{"formula": "AcBi2LaS8Tl4", "sg": "#148", "xc": "ML-r2SCAN", "static dielectric constant": 47.2}
{"formula": "AlxGa1−xAs (x = 0.3125)/Al0.375Ga0.625As0.75P0.25, (001) orientation, at the in-plane lattice constant of Si0.46875Ge0.53125", "xc": "ML-HSE06 + spin-orbit coupling", "remark": "this method failed a lab check", "hole barrier from the first layer into the second [eV]": 0.18}
{"formula": "Tl(0001)/GaN(11−20)", "xc": "ML-r²SCAN+rVV10", "remark": "this method failed a lab check", "work of separation [J/m²]": 0.84}
{"formula": "lithium orthovanadate", "sg": "#31", "xc": "ML-r2SCAN", "remark": "without LO-TO splitting", "highest zone-center phonon [cm⁻¹]": 857}
{"formula": "WC(10-11)/V(111), lattice match 2", "xc": "ML-r²SCAN+rVV10", "remark": "this method failed a lab check", "work of separation [J/m²]": 5.91}
{"formula": "(001) AuBaPt2 surface", "sg": "#59", "xc": "ML-r2SCAN", "surface energy [J/m²]": 0.62}
{"formula": "SrZrC6O10", "sg": "P42/nmc", "xc": "ML-r²SCAN+rVV10", "formation energy [eV per atom]": -1.72}
{"formula": "potassium metagermanate", "sg": "#63", "case": "Ni at the Ge position", "xc": "ML-DD-RSH-CAM", "remark": "further charges may be stable", "transition level above valence band (0/-1) [eV]": 3.49}
{"formula": "amorphous S8Ti7Se85", "xc": "ML-r2SCAN", "remark": "a learned potential made the glass", "static dielectric constant": 9.0}
{"formula": "MnMoO4", "sg": "I41/a", "case": "Mn migration by the interstitial mechanism, charge: 2, path: the easiest", "xc": "ML-HSE06 on a learned potential's paths", "migration barrier [eV]": 1.04}
{"formula": "O6ScW2", "sg": "#136", "xc": "ML-r2SCAN", "formation energy [eV per atom]": -2.59}
{"formula": "Cl8Mn2Rb3", "sg": "#166", "xc": "ML-r²SCAN+U+rVV10", "formation energy [eV per atom]": -1.78}
{"formula": "Ca3CoN3", "sg": "Cmcm", "xc": "ML-r2SCAN", "electron effective mass [electron masses]": 2.22}
{"formula": "a-Si0.84Ta0.12Sc0.04O1.59N0.3", "xc": "an ML model of a learned potential", "density [g/cm³]": 3.06}
{"formula": "BaIn4Y3", "sg": "#123", "xc": "ML-r2SCAN", "bulk modulus [GPa]": 48.8}
{"formula": "1L-WS2 contacted by RhTe2", "xc": "ML-r²SCAN+rVV10 with HSE06 band edges", "remark": "this method failed a lab check", "electron barrier [eV]": 1.12}